| Crystal | Space group | Theory | Largest principal plasma frequency [eV] |
|---|---|---|---|
| La4Pu2PSe | P2/m | ML-r2SCAN+rVV10 | 1.5 |
| Sr7Co6Cu7 | P4/mbm | ML-DFT-r2SCAN | 2.4 |
| Zr5Fe4Ag | P4/mmm, no. 123 | ML-DFT-r2SCAN | 3.8 |
| W2MoGa | P4/nmm, no. 129 | ML-DFT-r2SCAN | 4.7 |